Crystal; Theory; Remark; Work of separation [J m⁻²]
BL AlAsSe₃; ML-r2SCAN+rVV10; this method failed a lab check; 0.259
bilayer HfO2; ML-r2SCAN+rVV10; this method failed a lab check; 0.425
BL AlO(OH); ML-r2SCAN+rVV10; this method failed a lab check; 0.931
BL FeCl₂; ML-r2SCAN+rVV10; this method failed a lab check; 0.207
BL SnSeS; ML-r2SCAN+rVV10; this method failed a lab check; 0.250
bilayer ZrSeS; ML-r2SCAN+rVV10; this method failed a lab check; 0.278
BL VSTe₃; ML-r2SCAN+rVV10; this method failed a lab check; 0.332
BL PbBi₂Te₄; ML-r2SCAN+rVV10; this method failed a lab check; 0.307
BL NbOBr₂; ML-r2SCAN+rVV10; this method failed a lab check; 0.226
bilayer LuTe3; ML-r2SCAN+rVV10; this method failed a lab check; 0.391
BL Nb₃CoTe₆; ML-r2SCAN+rVV10; this method failed a lab check; 0.371
BL MnSb₂F₁₂; ML-r2SCAN+rVV10; this method failed a lab check; 0.279
BL TlSiS; ML-r2SCAN+rVV10; this method failed a lab check; 0.306
bilayer InLa2O4Cl; ML-r2SCAN+rVV10; this method failed a lab check; 0.386
BL YTe₂Se; ML-r2SCAN+rVV10; this method failed a lab check; 0.387
BL CuTe₂Br; ML-r2SCAN+rVV10; this method failed a lab check; 0.314
BL Nb₂PdTe₆; ML-r2SCAN+rVV10; this method failed a lab check; 0.360
BL Pd₂TlSe₃; ML-r2SCAN+rVV10; this method failed a lab check; 0.526
BL P₂TeO₆; ML-r2SCAN+rVV10; this method failed a lab check; 0.339
BL AsSe₂O₅(OH); ML-r2SCAN+rVV10; this method failed a lab check; 0.251
bilayer VGa4O4F(H2O)2; ML-r2SCAN+rVV10; this method failed a lab check; 0.574
BL Ge₂PdSe₆; ML-r2SCAN+rVV10; this method failed a lab check; 0.299
BL Nb₂AgTe₄; ML-r2SCAN+rVV10; this method failed a lab check; 0.449
bilayer AuOsS4; ML-r2SCAN+rVV10; this method failed a lab check; 0.473
BL Mg₂Al₂Se₅; ML-r2SCAN+rVV10; this method failed a lab check; 0.239
BL CuI; ML-r2SCAN+rVV10; this method failed a lab check; 0.255
bilayer TaRuTe4; ML-r2SCAN+rVV10; this method failed a lab check; 0.365
BL GeI₂; ML-r2SCAN+rVV10; this method failed a lab check; 0.202
BL AgTe; ML-r2SCAN+rVV10; this method failed a lab check; 0.366
bilayer CrAsO3; ML-r2SCAN+rVV10; this method failed a lab check; 0.372
BL Sc₂Te₃; ML-r2SCAN+rVV10; this method failed a lab check; 0.290
bilayer HgPSe3; ML-r2SCAN+rVV10; this method failed a lab check; 0.272